non-crystalline HfBAlON (30.7 at.% Hf, 6.5 at.% B, 1.2 at.% Al, 38.8 at.% O and 22.8 at.% N); ML-r²SCAN with HSE06's shift (remark: a learned potential made the glass; this method failed a lab check); estimated E_Tauc: 3.65 eV
non-crystalline titanium aluminum strontium oxide (Ti0.62Al0.31Sr0.07O1.775); ML-r²SCAN with HSE06's shift (remark: a learned potential made the glass; this method failed a lab check); estimated E_Tauc: 4.19 eV
non-crystalline silicon tungsten zinc gallium oxide (Si0.38W0.29Zn0.21Ga0.12O2.02); ML-r²SCAN with HSE06's shift (remark: a learned potential made the glass; this method failed a lab check); estimated E_Tauc: 4.50 eV
non-crystalline silicon bismuth oxide (Si0.63Bi0.37O1.815); ML-r²SCAN with HSE06's shift (remark: a learned potential made the glass; this method failed a lab check); estimated E_Tauc: 4.36 eV
non-crystalline SiAlCaON (19.1 at.% Si, 14.8 at.% Al, 5.1 at.% Ca, 51.8 at.% O and 9.1 at.% N); ML-r²SCAN with HSE06's shift (remark: a learned potential made the glass; this method failed a lab check); estimated E_Tauc: 5.78 eV
non-crystalline aluminum calcium boron silicon oxide (Al0.53Ca0.19B0.18Si0.1O1.455); ML-r²SCAN with HSE06's shift (remark: a learned potential made the glass; this method failed a lab check); estimated E_Tauc: 6.15 eV
non-crystalline In-Se-As-Te (19 at.% Se, 19 at.% As and 7 at.% Te, balance In); ML-r²SCAN with HSE06's shift (remark: a learned potential made the glass; this method failed a lab check); estimated E_Tauc: 0.44 eV
non-crystalline AlHfON (20.6 at.% Al, 17.5 at.% Hf, 53.8 at.% O and 8 at.% N); ML-r²SCAN with HSE06's shift (remark: a learned potential made the glass; this method failed a lab check); estimated E_Tauc: 4.62 eV
non-crystalline Te-Ge-Se-Sb (26 at.% Ge, 25 at.% Se and 13 at.% Sb, balance Te); ML-r²SCAN with HSE06's shift (remark: a learned potential made the glass; this method failed a lab check); estimated E_Tauc: 0.80 eV
non-crystalline As-S-Sn (35 at.% S and 27 at.% Sn, balance As); ML-r²SCAN with HSE06's shift (remark: a learned potential made the glass; this method failed a lab check); estimated E_Tauc: 0.75 eV
non-crystalline AlHfSiON (20.3 at.% Al, 9.8 at.% Hf, 9 at.% Si, 46.9 at.% O and 14 at.% N); ML-r²SCAN with HSE06's shift (remark: a learned potential made the glass; this method failed a lab check); estimated E_Tauc: 4.64 eV
amorphous Hf83Y17 oxide; ML-r²SCAN with HSE06's shift (remark: a learned potential made the glass; this method failed a lab check); estimated E_Tauc: 5.49 eV